Neural-network predictions for materials that may not exist (not calculations)

Compound & Space group & Method & Remark & κ$_{min}$ [W/m-K] \\
\hline
Ta4Be2FeMo8Rh3 & P4/mcc & ML-r2SCAN & probably metallic, and in good metals electrons carry most of the heat & 1.11 \\